Machine-learning estimates, not calculations

* monoclinic HfO2, interstitially diffusing W carrying total charge +6: ML-predicted r2SCAN migration enthalpy 2.44 eV
* 4H-SiC, Ge_C-I_C pair: ML-estimated HSE06 (remark: shallow levels aren't counted) +1/0 ionization level above the VBM 2.78 eV